Approximate values: calculated results with some random noise added.

For a vertical MoTeS/MoTe2 heterostructure of monolayers, we find the approximate r²SCAN+rVV10 with HSE06 band edges conduction band discontinuity ΔE_c (positive if higher in MoTeS) to be about -0.8 eV.
For reference, the approximate r²SCAN+rVV10 with HSE06 band edges conduction band discontinuity ΔE_c (positive if higher in PtSSe) for a vertical PtSSe/PbFI heterostructure of monolayers is about 0.32 eV.
Entry for a vertical BN/HfS3 heterostructure of monolayers: approximate r²SCAN+rVV10 with HSE06 band edges conduction band discontinuity ΔE_c (positive if higher in BN) = about 3.66 eV.
Estimated conduction band discontinuity ΔE_c (positive if higher in MoS2) for a vertical MoS2/SnS2 heterostructure of monolayers (approximate r²SCAN+rVV10 with HSE06 band edges): about 0.76 eV.
The approximate r²SCAN+rVV10 with HSE06 band edges result for the conduction band discontinuity ΔE_c (positive if higher in PdS2) of a vertical PdS2/MoTe2 heterostructure of monolayers is 0.13 eV.
The approximate r²SCAN+rVV10 with HSE06 band edges value of the conduction band discontinuity ΔE_c (positive if higher in GaSe) for GaSe on GeSe is -0.13 eV.
If you need the conduction band discontinuity ΔE_c (positive if higher in CdPSe3) for a vertical CdPSe3/PtSe2 heterostructure of monolayers, approximate r²SCAN+rVV10 with HSE06 band edges gives 0.4 eV.
